Machine-learning estimates, not calculations

Task: estimate the ML-estimated HSE06 result for Se on O's site next to Zr on Al's site in α-Al2O3 (remark: shallow levels aren't counted).
Answer: 0/-1 level, VBM-referenced 7.01 eV

Q: What does ML-estimated HSE06 give for Mn substituting for Ga adjacent to a single Na interstitial in wurtzite GaN in P63mc?
A: The pair binding energy (Mn_Ga(+1) + Na_i(+1) → Mn_Ga–Na_i(+2)) is -0.22 eV.

Task: estimate the ML-predicted HSE06 result for a Be interstitial beside Hf substituting for Si in α-quartz SiO2.
Answer: energy gain upon Hf_Si(0) + Be_i(0) → Hf_Si–Be_i(0) 0.61 eV

Task: estimate the estimated HSE06 result for the Lu_Hf-Si_Zr complex in Hf0.5Zr0.5O2 in hafnia's polar orthorhombic form, with Hf and Zr in alternate (001) planes (remark: shallow levels aren't counted).
Answer: transition level above valence band (-1/-3) 5.23 eV

Q: What does ML-HSE06 give for the first-neighbour pair formed by Si at a site normally held by Mo and Ta substituting for Mo in 2H-MoS2 in P63/mmc?
A: The association energy for Si_Mo(-1) + Ta_Mo(-1) → Si_Mo–Ta_Mo(-2) is -0.38 eV.

Task: estimate the surrogate HSE06 result for the Be_Hf substitutional defect next to a vacancy left by a missing O atom in baddeleyite-type HfO2 (remark: shallow levels aren't counted).
Answer: location of ε(-1/-2) above the valence band edge 5.04 eV

Q: What does ML-HSE06 give for a vacancy of Ga next to a vacancy of Ga in beta-Ga2O3 in C2/m?
A: The complex binding energy with E_F at the conduction band's bottom is -1.83 eV.

Task: estimate the surrogate HSE06 result for interstitial C directly beside an interstitial Li atom in cubic diamond (C).
Answer: binding energy of the neutral pair 4.58 eV

Task: estimate the estimated HSE06 result for one O atom in place of a host N atom in the first coordination shell of O substituting for N in wurtzite AlN in P63mc.
Answer: pair binding energy (O_N(-1) + O_N(+1) → O_N–O_N(0)) 1.17 eV

Q: What does ML-predicted HSE06 give for Ca on Cu's site next to Mn on Cu's site in cuprite Cu2O (remark: shallow levels aren't counted)?
A: The +2/+1 ionization level above the VBM is 0.89 eV.

Task: estimate the ML-predicted HSE06 result for Mo in interstitial configuration, q = +2 in zinc-blende ZnSe.
Answer: energy barrier for diffusion (excluding formation) 1.03 eV

Task: estimate the estimated HSE06 result for the Ga_Ti-Mn_i pair in anatase TiO2.
Answer: binding energy in the neutral charge state 2.9 eV

Q: What does ML-predicted HSE06 give for Mg on La's site next to interstitial O in A-type La2O3 (remark: shallow levels aren't counted)?
A: The transition level for -1/-3 relative to the VBM is 2.32 eV.

Q: What does estimated HSE06 give for the nearest-neighbour pair of an extra Co atom between lattice sites and Mg on the Si sublattice in 4H-SiC (remark: shallow levels aren't counted)?
A: The +1/0 ionization level above the VBM is 0.36 eV.

Q: What does ML-HSE06 give for a single Fe interstitial and S substituting for Si on neighbouring sites in diamond cubic Si (remark: shallow levels aren't counted)?
A: The ε(+2/+1) referenced to the valence band edge is 0.32 eV.

Task: estimate the estimated HSE06 result for a vacancy on the Ge sublattice directly beside the Li interstitial in rutile GeO2 (remark: shallow levels aren't counted).
Answer: -2/-3 level, VBM-referenced 1.51 eV

Task: estimate the ML-HSE06 result for Na replacing an In atom paired with the O vacancy in c-In2O3 (remark: shallow levels aren't counted).
Answer: transition level above valence band (+1/0) 0.46 eV

Q: What does ML-estimated HSE06 give for F on Si's site next to interstitial H in SiGe, ordered as zinc blende (the real alloy is random)?
A: The complex binding energy, F_Si(+1) + H_i(+1) → F_Si–H_i(+2) is 1.77 eV.

Task: estimate the estimated HSE06 result for the Ta-on-W substitution and the P_W substitutional defect on neighbouring sites in bulk 2H-WS2.
Answer: binding energy with the Fermi level at the valence band's top 0.03 eV

Q: What does surrogate HSE06 give for Be on the Si sublattice immediately neighbouring Ti substituting for Si in beta-Si3N4?
A: The fixed-charge binding energy (q = -3) is -0.98 eV.

Task: estimate the estimated HSE06 result for a single Na atom replacing Zn next to the Cr interstitial in zinc-blende ZnTe.
Answer: association energy for Na_Zn(-1) + Cr_i(+2) → Na_Zn–Cr_i(+1) 0.91 eV

Q: What does ML-predicted HSE06 give for a Na_B substitution paired with a C_i interstitial in bulk hexagonal BN?
A: The charge-conserving binding energy for Na_B(-1) + C_i(+1) → Na_B–C_i(0) is 3.78 eV.

Q: What does ML-HSE06 give for the +1 state of interstitial Pd atoms in ZrO2 (tetragonal)?
A: The migration barrier is 1.57 eV.

Q: What does ML-HSE06 give for Ca on Sc's site next to Te on O's site in C-type Sc2O3?
A: The binding energy (positive if they attract) (Ca_Sc(-1) + Te_O(+4) → Ca_Sc–Te_O(+3)) is 1.79 eV.

Task: estimate the estimated HSE06 result for a complex of an I_O substitution and Na on the Zn site in InGaZnO4 in P2/m (an ordered alloy).
Answer: binding energy (positive if they attract) (I_O(+3) + Na_Zn(+1) → I_O–Na_Zn(+4)) 2.07 eV

Task: estimate the estimated r2SCAN result for Sb atom at an interstitial site carrying total charge +3 in CaF2 (fluorite-type).
Answer: migration barrier 2.11 eV

Task: estimate the estimated HSE06 result for the Sc_Zn-Fe_i pair in wurtzite ZnO (remark: shallow levels aren't counted).
Answer: transition level above valence band (+3/+2) 0.76 eV

Q: What does ML-estimated HSE06 give for Ta on Ga's site next to interstitial Co in zinc-blende GaAs?
A: The binding energy associated with Ta_Ga(+1) + Co_i(+1) → Ta_Ga–Co_i(+2) is -0.17 eV.

Task: estimate the estimated HSE06 result for a B_Sn substitution paired with Cu substituting for Sn in rutile SnO2.
Answer: binding energy with the Fermi level at the conduction band's bottom -0.72 eV

Q: What does ML-estimated HSE06 give for interstitial Be immediately neighbouring N occupying one P site in zinc-blende GaP (remark: shallow levels aren't counted)?
A: The ε(+2/0) above the valence band maximum is 1.05 eV.

Q: What does ML-predicted HSE06 give for the C_i defect immediately neighbouring Te substituting for O in rock-salt MgO (remark: shallow levels aren't counted)?
A: The E_C − ε(0/-1) is 1.71 eV.

Task: estimate the ML-HSE06 result for the Cl_O-V_Si complex in zircon-type ZrSiO4.
Answer: binding energy (positive if they attract) (between neutral defects) 7.01 eV